ML estimates for known or invented materials.

cubic LaSn3(110) on a rhombohedral CdCN2(01-12) substrate, coincidence cell 3 by ML-r²SCAN+rVV10 (remark: this method failed a lab check) => work of separation 0.87 J/m²
tetragonal Gd2BiO2(001) on a cubic BN(110) substrate by ML-r²SCAN+rVV10 (remark: this method failed a lab check) => work of separation 1.74 J/m²
orthorhombic CuSbS2(001) on a cubic CaO(100) substrate by ML-r²SCAN+rVV10 (remark: this method failed a lab check) => work of separation 0.57 J/m²
cubic Ag(111) on a tetragonal MnPt(101) substrate, coincidence cell 3 by ML-r²SCAN+rVV10 (remark: this method failed a lab check) => work of separation 2.62 J/m²
I41/amd TiO2(101) on Pna21 LiB3O5(100) by ML-r²SCAN+rVV10 (remark: this method failed a lab check) => work of separation 1.01 J/m²
tetragonal CdSnP2(100) on a hexagonal Lu(0001) substrate by ML-r²SCAN+rVV10 (remark: this method failed a lab check) => work of separation 2.96 J/m²
cubic TbTe(100) on a tetragonal Ti4O5(101) substrate, coincidence cell 3 by ML-r²SCAN+rVV10 (remark: this method failed a lab check) => work of separation 1.82 J/m²
tetragonal BiOCl(001) on a cubic Rh(100) substrate, coincidence cell 3 by ML-r²SCAN+rVV10 (remark: this method failed a lab check) => work of separation 1.03 J/m²